ML-r²SCAN+rVV10 predicts that tetragonal CsRbS (No. 129) has an effective mass of holes of 2.13 mₑ. ML-r²SCAN+rVV10 gives LaGd2Hf3As3O18 (P-6) an enthalpy of formation of -2.94 eV/atom. ML-r2SCAN predicts that cubic Na3Sr(CO3)2Cl (No. 203) has an effective mass of holes of 13.7 mₑ. ML-r²SCAN+rVV10 with HSE06 band edges predicts that single-layer HfS2 contacted by V(110) (remark: this method failed a lab check) has a φ_Bn of 0.50 eV. ML-r2SCAN gives LuSr2CuZn2 (Cmmm) an intrinsic resistivity at 300 K of 34.6 uOhm cm. ML-HSE06 gives triclinic Ca3Zn9Te4O8 (No. 1) a predicted bandgap of 2.18 eV. an ML model of the study of adsorption in HSE06+D4 (starting from r²SCAN's structures) gives cubic In8As7N(110) surface (No. 216) an E_ads(H) from HSE06+D4 of -0.58 eV. ML-HSE06 + SOC gives the In0.125Ga0.875As0.25P0.75/In0.5Al0.375Ga0.125P heterojunction, coherently strained to (001)-oriented GaAs (remark: this method failed a lab check) a conduction band offset (In0.5Al0.375Ga0.125P relative to In0.125Ga0.875As0.25P0.75) of -0.01 eV. ML-r2SCAN predicts that a W3Ti gate electrode on a-HfO2 (remark: a learned potential made the glass) has a W_sep (unrelaxed) of 3.39 J m-2. ML-r²SCAN+rVV10 gives an isolated Y impurity in rhombohedral Bi (No. 166) a dissolution energy from the elemental solute of -0.85 eV. ML-r²SCAN with HSE06 band edges predicts that the point defect Li_Ca in triclinic CaGe2O5 (remark: further charges may be stable) has a transition level ε(0/-1) measured from the VBM of 1.44 eV. ML-r2SCAN gives an isolated Pt impurity in cubic Ir (No. 225) a dissolution energy from the elemental solute of 0.26 eV. ML-r²SCAN+rVV10 with HSE06 band edges predicts that Re(0001) on MgTiO3(0001) (ilmenite structure) has a φ_Bn of 1.21 eV. ML-DD-r²SCANH with spin-orbit coupling gives Lu2AlN3 (P-3m1) a predicted bandgap of 2.05 eV. an ML model of a dielectric-dependent hybrid + SOC gives PbSn0.5Ti0.5O3/BaSnO3 on BaZr0.25Ge0.75O3(001) (remark: this method failed a lab check) a valence band offset (PbSn0.5Ti0.5O3 relative to BaSnO3) of 1.41 eV. ML-r²SCAN+rVV10 gives monolayer MoSSe (S side down) on AuAl2(111) a W_ad (unrelaxed) of 0.76 J m-2. ML-r2SCAN gives the (112) surface of MnAl3V12Co3Rh (P4/mmm) a work function Φ of 4.10 eV. ML-r2SCAN gives PtY on amorphous ZrO2 (remark: a learned potential made the glass) a W_sep (unrelaxed) of 3.14 J m-2. ML-r2SCAN predicts that Ta0.62Al0.24Zr0.14O2.19 glass (remark: a learned potential made the glass) has a static relative permittivity of 15.9. ML-r²SCAN with HSE06's shift predicts that Zn0.52W0.27Ge0.21O1.75 glass (remark: a learned potential made the glass; this method failed a lab check) has a predicted optical band gap (Tauc) of 4.14 eV. ML-r²SCAN+rVV10 predicts that cubic Na3AsS4 (No. 217) has an incompressibility of 28.8 GPa. ML-r²SCAN+rVV10 predicts that hexagonal SrPd5(0001) deposited on hexagonal Mg(0001) (remark: this method failed a lab check) has an ideal work of separation of 3.78 J m-2. ML-HSE06 gives rhombohedral TlGdO2(10-14) surface (No. 166) (from the bulk band edges) an ionization potential (IP) of 4.53 eV. ML-r²SCAN+rVV10 with HSE06 band edges predicts that the point defect F_Te in orthorhombic ZnBeTe2 (No. 31) (Δμ at the growth limit of lowest defect ΔH_f) (remark: further charges may be stable) has a formation energy with the Fermi level at midgap of 2.25 eV. ML-HSE06 + SOC gives orthorhombic ZnCd5Si2Sn2Sb12 (No. 62) an effective mass of holes of 0.308 mₑ. ML-r2SCAN gives Sn2AgAu2 (Immm) an incompressibility of 84 GPa. ML-r²SCAN+rVV10 predicts that Sr3NiP2 (Pnma) has a CBM effective mass of 1.02 mₑ. ML-r2SCAN predicts that monoclinic BaInH3Cl3F17 (No. 4) has an incompressibility of 15.2 GPa. ML-r2SCAN gives tetragonal LiZnInF6(110) surface (No. 102) an ionization potential (IP) of 8.89 eV. ML-r²SCAN+rVV10 gives tetragonal H3I2Br (No. 138) an effective mass of holes of 1.11 mₑ. an ML model of the study of a defect (r²SCAN, against HSE06's band edges) gives the point defect Pt_In in tetragonal ordered In0.5Al0.5As (No. 115) (remark: further charges may be stable) a defect formation energy at mid-gap under the most favorable growth conditions of 2.56 eV. ML-r2SCAN predicts that Ta2B on InP(001) has an interface energy of 0.74 J m-2.